Estimates, from a fitted model

Columns: ML-estimated highest optical phonon frequency [THz]; ML-estimated total thermal conductivity [W/(m K)]
CuPdH8O4F6, 80.3, 1.85
Rb4ZrZnSi3O11, 30.6, 1.41
Na4CdP2, 10.1, 2.09
CrGa2, 7.46, 12.1
HoB2HO4, 74.4, 3.03
CaCo3Mn4O12, 20.6, 3.96
Sr5As3Cl0.25F0.75O12, 27.7, 1.83
Tb2Mg4C, 13.4, 10.4
Ba3Nb6Ge4O26 (P-62m), 29.7, 2.10
AlAgMo2N2O3, 25.7, 6.5
Li7Y3Te2S12, 12.5, 1.37
Pr3WO7, 23.6, 1.46
NdFeAs0.98P0.02O, 14.1, 3.74
LiNiSb, 10.1, 33.5
C4Hg11As4Br16, 21.8, 0.393